Rough figures, taken from calculations and perturbed at random.

If you need the energy on the substitutional site in the fifth atomic layer of Si relative to the main interface site for the Ge/Si(110) heterostructure with an interfacial Ge or Si atom replaced by Se (1.59×10¹⁴ atoms/cm²), approximate r2SCAN gives about 0.11 eV.
The value we adopt for the approximate HSE06 energy difference ΔE (substitutional site in the 3rd Si atomic plane minus main interfacial site) of substitutional As on Ge or Si sites at the Si0.75Ge0.25/Si(001) interface (1.69×10¹⁴ atoms/cm²) (remark: the alloy is an ordered stand-in) is about -0.02 eV.
For interfacial As-site N in the Al0.25Ga0.75As/GaAs(001) heterostructure (1.56×10¹⁴ atoms/cm²), the approximate HSE06 energy for As-site substitution in the Al0.25Ga0.75As interior with respect to the main interfacial site is about 0.0 eV.
Our approximate HSE06 estimate of the E(Ga site, GaAs atomic layer 3) − E(main interface site) for silicon substituted for aluminum or gallium at the interface between Al0.25Ga0.75As and the GaAs(001) substrate (1.56×10¹⁴ atoms/cm²) is 0.06 eV.
Property: energy for Si-site substitution in the Si0.5Ge0.5 interior with respect to the main interfacial site; system: substitutional Zn on Ge or Si sites at the Si0.5Ge0.5/Si(001) interface (1.69×10¹⁴ atoms/cm²) (remark: the alloy is an ordered stand-in); approximate r2SCAN value: 0.0 eV.
Turning to the Ge/Si(110) heterostructure with an interfacial Ge or Si atom replaced by Tl (1.59×10¹⁴ atoms/cm²), the approximate r2SCAN energy change on moving the impurity from the main interface site to a substitutional site in the first germanium atomic layer amounts to about 0.02 eV.
For interfacial Ga-site Si in the InAs/GaSb(001) heterostructure (1.33×10¹⁴ atoms/cm²), we find the approximate HSE06 energy difference ΔE (Ga site in the 2nd GaSb atomic plane minus main interfacial site) to be about 0.04 eV.
If you need the energy for N-site substitution in the GaN interior with respect to the main interfacial site for interfacial N-site C in the In0.25Ga0.75N/GaN(0001) heterostructure (2.85×10¹⁴ atoms/cm²), approximate r2SCAN gives about 0.16 eV.
For the Ge/Si(110) heterostructure with an interfacial Ge or Si atom replaced by Al (1.59×10¹⁴ atoms/cm²), the energy change on moving the impurity from the main interface site to a substitutional site in the second atomic layer of Si at the approximate r2SCAN level of theory is about 0.46 eV.
Approximate r2SCAN puts the energy change on moving the impurity from the main interface site to a substitutional site in the first silicon atomic layer for Bi_Si at the GaP/Si(001) heterointerface (1.69×10¹⁴ atoms/cm²) at 0.30 eV.
Approximate HSE06 predicts the energy difference ΔE (Ge site in the 2nd Si0.5Ge0.5 atomic plane minus main interfacial site) for P_Ge or P_Si at the Si0.5Ge0.5/Ge(001) heterointerface (1.55×10¹⁴ atoms/cm²) (remark: the alloy is an ordered stand-in) to be 0.0 eV.
For substitutional As on Ge or Si sites at the Si0.75Ge0.25/Si(001) interface (1.69×10¹⁴ atoms/cm²) (remark: the alloy is an ordered stand-in), the energy for Si-site substitution in the Si0.75Ge0.25 interior with respect to the main interfacial site at the approximate r2SCAN level of theory is about 0.0 eV.
In the case of substitutional Al on Ge or Si sites at the Si0.75Ge0.25/Si(110) interface (1.19×10¹⁴ atoms/cm²) (remark: the alloy is an ordered stand-in), the energy change on moving the impurity from the main interface site to a substitutional site in the first silicon atomic layer from approximate r2SCAN is 0.07 eV.
This section concerns As in place of Ge or Si at the interface of Si0.75Ge0.25 on Si(001) (1.69×10¹⁴ per cm²) (remark: the alloy is an ordered stand-in), whose energy for Ge-site substitution in the Si0.75Ge0.25 interior with respect to the main interfacial site in approximate HSE06 is -0.01 eV.
If approximate r2SCAN is used for substitutional S on Ge or Si sites at the Si0.5Ge0.5/Si(001) interface (1.69×10¹⁴ atoms/cm²) (remark: the alloy is an ordered stand-in), the resulting substitutional impurity energy in the bulk of the silicon, referenced to the principal interfacial site is -0.01 eV.
For the substitutional impurity energy in the bulk of the germanium, referenced to the principal interfacial site for B_Ge at the GaAs/Ge(001) heterointerface (1.55×10¹⁴ atoms/cm²), the approximate HSE06 value is about 0.1 eV.
Note on interfacial N-site C in the Al0.25Ga0.75N/GaN(0001) heterostructure (2.85×10¹⁴ atoms/cm²): energy for N-site substitution in the GaN interior with respect to the main interfacial site with approximate r2SCAN is 0.04 eV.
Note that the approximate HSE06 energy difference ΔE (Si site in the 2nd Si0.75Ge0.25 atomic plane minus main interfacial site) for Al in place of Ge or Si at the interface of Si on Si0.75Ge0.25(001) (1.66×10¹⁴ per cm²) (remark: the alloy is an ordered stand-in) is 0.08 eV.
